Neural-network predictions for known or invented materials

We ran ML-r2SCAN with HSE06 band edges on nitrogen replacing oxygen in Sc2Si2O7 (C2/m) (remark: further charges may be stable) and found that its transition level below conduction band (+1/0) is 4.69 eV.
When Ba19Al3ZnPt3 (I4mm) is calculated with ML-r²SCAN, the reflectance (450 nm) is 42.8 %.
When Ag4PdP (C2/c) is calculated with ML-r²SCAN, the estimated band gap with spin-orbit coupling is 0.00 eV.
When Zr3RhIrCuZn3 (P-6) is calculated with ML-r²SCAN, the cohesive energy with spin-orbit coupling is 4.66 eV/atom.
When a hydrogen interstitial in Ga7AlP8 (F-43m) (at the allowed chemical potentials that minimize its formation energy) is calculated with ML-r2SCAN with HSE06 band edges (remark: further charges may be stable), the formation energy with Fermi level at valence band top (charge +1) is 1.12 eV.
When Y3AlSe6 (Cmc21) is calculated with ML-r2SCAN+rVV10 and r2SCAN, the electron Frohlich coupling is 1.55.
When Li2Hf(PO4)2 (P-3) is calculated with ML-r²SCAN, the highest polar longitudinal frequency is 1236 cm-1.
We ran ML-r2SCAN shifted to the HSE06 gap on Cs4Li3Pa6B3S20 (I4/mcm) and found that its refractive index at 589 nm (along c) is 2.49.